Crystal	Symmetry	Theory	ω_p [eV]
Y2Ag3ZnSn4	I-4	ML-r2SCAN meta-GGA	3.41
GeRu2Al2	P4/mbm, no. 127	ML-r2SCAN meta-GGA	4.50